Machine-learning estimates, not calculations

| Compound | Functional | Remark | Work of separation [J/m²] |
|---|---|---|---|
| Zn(0001) on SrSnO3(001) (orthorhombic perovskite structure) | ML-r2SCAN+rVV10 | this method failed a lab check: a work of adhesion's change between two substrates | 1.2 |
| P42/mnm CoGa3(001) on Fm-3m RbF(100) | ML-r2SCAN+rVV10 | this method failed a lab check: work of separation | 0.5 |
| orthorhombic InGaN2 (100) [wurtzite (11-20)]/cubic ScF3 (100) interface | ML-r2SCAN+rVV10 | - | 1.5 |
| tetragonal YSi2 (001)/monoclinic Ni3Sn4 (001) interface | ML-r2SCAN+rVV10 | - | 2.3 |
| Fm-3m TiN(100) on I-42m Cu2ZnSiTe4(001) | ML-r2SCAN+rVV10 | this method failed a lab check: work of separation | 1 |
| cubic Cr (100)/tetragonal AgInSe2 (110) interface | ML-r2SCAN+rVV10 | this method failed a lab check: work of separation | 1.8 |
| orthorhombic PdGe (101)/tetragonal Li2CN2 (100) interface | ML-r2SCAN+rVV10 | this method failed a lab check: work of separation | 0.7 |
| orthorhombic TiGe2 (111)/trigonal Ni2In3 (0001) interface | ML-r2SCAN+rVV10 | - | 2 |
| Fddd TiSi2(010) on Pm-3m LuPd(110) | ML-r2SCAN+rVV10 | - | 2.7 |
| monoclinic Ni3Sn4 (20-1)/TiSi2 (021) [Cmcm] interface | ML-r2SCAN+rVV10 | - | 2.7 |
| trigonal AgScSe2 (10-12)/monoclinic Al2Ge2O7 (11-1) interface | ML-r2SCAN+rVV10 | - | 0.7 |
| B-terminated ReB2 (0001) with a Pd (001) overlayer | ML-r2SCAN+rVV10 | this method has passed no lab check, and failed one on pairs that react | 3.4 |